Rough figures, taken from calculations and perturbed at random

α-Al2O3 [R-3c], vacant Al site paired with one H atom in an interstitial position at nearest-neighbour distance by approximate HSE06 => location of ε(-1/-2) above the valence band edge 1.53 eV
zinc-blende GaP [F-43m], N on P's site next to a vacancy of P by approximate HSE06 (remark: N_P–v_P can rearrange into a lower defect; v_P can rearrange into a lower defect) => energy released by the reaction N_P(0) + v_P(+3) → N_P–v_P(+3) 0.2 eV
β-Ga2O3, In occupying one Ga site and the Hf_Ga substitutional defect side by side by approximate HSE06 => binding energy (positive if they attract) (Hf_Ga(+1) + In_Ga(0) → Hf_Ga–In_Ga(+1)) 0.15 eV
3C-SiC, Si monovacancy adjacent to the P-on-Si substitution by approximate HSE06 (remark: P_Si–v_Si(+1) can rearrange into a lower defect; P_Si–v_Si can rearrange into a lower defect) => CBM-referenced depth of ε(+1/0) 1.77 eV
monoclinic HfO2 [P21/c], interstitial N adjacent to interstitial N by approximate HSE06 => position of the +4/+2 level above the VBM 0.56 eV
HfZrO4 [Pc], O vacancy beside La in place of one Zr atom, an ordered alloy by approximate HSE06 => (+1/0) level measured from the valence band maximum 3.85 eV
In2O3, Pd_int, q = +2, bixbyite, unpaired electrons: 2 by approximate r2SCAN (remark: The lowest form's or the saddle's largest moves, in the smaller cell and then in HSE06, add up to over 0.8 Å, so HSE06's value is less sure; If the spin changes on the way, to 0 unpaired electrons, the barrier in r2SCAN could be as low as 1.35 eV; If the spin changes on the way, to 0 unpaired electrons, the barrier in HSE06 could be as low as 1.25 eV) => migration barrier (in all three dimensions) 1.83 eV
diamond cubic Si, In_Si-O_i pair by approximate HSE06 => binding energy of the neutral pair 0.29 eV
tetragonal SrTiO3, complex of Mg at a Ti site and a H atom at an interstitial site by approximate HSE06 (remark: sensitive to the host's soft mode; the perfect host can distort, which the reference lacks; the host may rearrange around Mg_Ti–H_i(+1)) => distance of the +1/-1 level below the conduction band 2.25 eV
zinc-blende GaAs [F-43m], Si on Ga's site next to Te on As's site by approximate HSE06 => binding energy (positive if they attract) (between neutral defects) 0.34 eV
wurtzite GaN [P63mc], Fe on Ga's site next to O on N's site by approximate HSE06 => transition level below conduction band (+1/0) 1.35 eV
monoclinic ZrO2 [P21/c], N_O substitution beside La in place of one Zr atom by approximate HSE06 => binding energy when E_F lies at the conduction band's bottom -0.42 eV
diamond (C), complex of As in place of one C atom and As substituting for C by approximate HSE06 (remark: As_C–As_C(0) has rearranged away from the named sites; the host may rearrange around As_C–As_C(0); As_C–As_C(0) may not be converged) => charge-neutral pair binding energy 1.14 eV
zinc-blende ZnSe, vacant Zn site next to a vacancy on the Zn site by approximate HSE06 (remark: v_Zn–v_Zn(0) can rearrange into a lower defect; the host may rearrange around v_Zn–v_Zn(0); v_Zn–v_Zn can rearrange into a lower defect; the host may rearrange around v_Zn(+1)) => complex binding energy with E_F at the valence band's top 1.39 eV
2H-WSe2, tungsten vacancy beside a vacant tungsten site by approximate HSE06 => binding energy for all-neutral constituents 2.64 eV
ZrSiO4 [I41/amd], N on the O sublattice and La substituting for Zr side by side by approximate HSE06 => binding energy for all-neutral constituents 1.56 eV
zinc-blende SiGe [F-43m], substitutional boron on the silicon sublattice paired with antimony in place of one silicon atom, an ordered alloy by approximate HSE06 (remark: B_Si(-1) can rearrange into a lower defect) => binding energy (positive if they attract) (between neutral defects) 1.55 eV
BAs [F-43m], Cl on interstitial sites, q = +1, zinc-blende by approximate r2SCAN => kinetic barrier to long-range diffusion (in all three dimensions) 1.8 eV
zinc-blende ZnS [F-43m], complex of sodium in place of one zinc atom and a sulfur vacancy by approximate HSE06 => binding energy (Fermi level at mid-gap) 1.21 eV
cubic Sc2O3 [Ia-3], complex of one H atom in an interstitial position and Si on the Sc sublattice at nearest-neighbour separation by approximate HSE06 => binding energy evaluated at mid-gap 0.37 eV
wurtzite AlN, C-on-N substitution adjacent to Zn on the Al sublattice by approximate HSE06 => transition level for -1/-2 relative to the VBM 2.67 eV
La2O3, H interstitial in the -1 charge state, hexagonal by approximate r2SCAN => migration enthalpy (within the (0 0 1) plane) 1.39 eV
Ge [Fd-3m], C migration by the vacancy mechanism, diamond-cubic, on Ge's site, paired with a vacancy of Ge, charge 0 by approximate r2SCAN (remark: The final single points moved r2SCAN's barrier by -0.16 eV, so it depends on the k-points, or on which electronic state a run finds; At the lowest form or the saddle a carrier is only weakly bound, and spreads over much of the supercell) => migration enthalpy (in all three dimensions) 2.24 eV
rhombohedral LaAlO3, N on O's site next to a vacancy of O by approximate HSE06 (remark: N_O–v_O(+5) may not be converged) => +5/+3 level relative to the VBM 1.64 eV
α-quartz SiO2, nearest-neighbor pair of Sn replacing a Si atom and C at an O site by approximate HSE06 (remark: C_O–Sn_Si(+3) may not be converged) => pair binding energy at total charge +3 2.97 eV
rutile SnO2, Ta on Sn's site next to a vacancy of O by approximate HSE06 => binding energy at E_F = the valence band's top -0.39 eV
ZnO, P on interstitial sites with charge +3, wurtzite by approximate r2SCAN (remark: In r2SCAN a form with the displaced host atom further from the guest, or the host further rearranged, lies up to 0.3 eV below the lowest compact form; At the lowest form or the saddle a carrier is only weakly bound, and spreads over much of the supercell) => rate-limiting migration barrier (within the (0 0 1) plane) 0.74 eV
InP [F-43m], Ti migration by the vacancy mechanism, zinc-blende, on In's site, paired with a vacancy of In, charge -2 by approximate HSE06 => migration barrier (in all three dimensions) 2.05 eV
cubic BN, interstitial H atom next to the B monovacancy by approximate HSE06 => +1/0 level, VBM-referenced 0.86 eV
orthorhombic YF3, Au on interstitial sites carrying total charge +3 by approximate r2SCAN => migration barrier (in all three dimensions) 1.45 eV